These calculated values have been blurred a little, so none is exact.

For the change in electron Schottky barrier height of Sn-doped a-Ti0.62Si0.38/Si contact sample 1 (dopant on Si site 3, layer 2, coordination: 1 Ti + 4 Si), approximate r2SCAN (VASP, relaxed) yields -0.02 eV.
The approximate DFT-HSE06 functional places the trap depth Ec − Et (0/-1) for a molybdenum-site vacancy (VMo) in molybdenite (moly disulfide) (P63/mmc) at about 1.11 eV.
We report the approximate HSE06+SOC change in electron Schottky barrier height for Se replacing Si at site 4, coordinated by 4 Ti and 2 Ge, in the amorphous layer of an a-Ti0.50(Si,Ge)0.50/Si0.5Ge0.5 contact (sample 14) as 0.2 eV.
Density functional theory with approximate DFT-r2SCAN puts the unrelaxed W_sep for NiRe on amorphous SiO2 (remark: a learned potential made the glass) at 1.09 J/m².
For the Em in the (0 0 1) plane for Hf migration by the interstitial mechanism in GaN (P63mc, wurtzite, charge +4) (remark: In r2SCAN a form with the displaced host atom further from the guest, or the host further rearranged, lies up to 0.2 eV below the lowest compact form), the approximate DFT-HSE06 value is about 2.0 eV.
Q: What is the approximate DFT-r2SCAN upper bound on the migration barrier in the (2 0 1) plane for silver hopping between interstitial positions in θ-aluminum(III) oxide (C2/m, singly positive) (remark: The lowest form's or the saddle's largest moves, in the smaller cell and then in HSE06, add up to over 0.8 Å, so HSE06's value is less sure)? A: about 2.66 eV.
The approximate DFT-r2SCAN number for the Em in the (0 0 1) plane of magnesium hopping between interstitial positions in bulk 2H-tungsten(IV) selenide (P63/mmc, doubly positive) is 1.3 eV.
Note on Sn incorporated on Ga or In sites at the In0.5Ga0.5As/InP(001) heterojunction interface (1.43 × 10¹⁴ atoms per square centimeter): energy to transfer the dopant from the InP interior to the interface with approximate DFT-r2SCAN is about -0.18 eV.
The approximate DFT-HSE06 prediction for the trap depth Ec − Et (0/-1) of the magnesium–vacancy complex (MgGa–VP) in gallium monophosphide is 0.47 eV.
Based on approximate PBE0, the trap level Et − Ev (0/-2) for a magnesium-on-hafnium substitution (MgHf) in orthorhombic hafnium(IV) oxide (Pca21) (remark: the host may rearrange around Mg_Hf(0)) is estimated at 1.16 eV.
In the case of Pnma ZrGe(001) on P21/m Bi2In4S9(101) (remark: this method failed a lab check: a barrier's change between two metals on one substrate), the p-type Schottky barrier height from approximate r2SCAN+rVV10 with HSE06 band edges is 2.4 eV.
This section concerns the boron–boron complex (BSi–BSi) in 3C-carborundum (F-43m), whose trap level Et − Ev (-1/-2) in approximate DFT-r2SCAN is 0.62 eV.
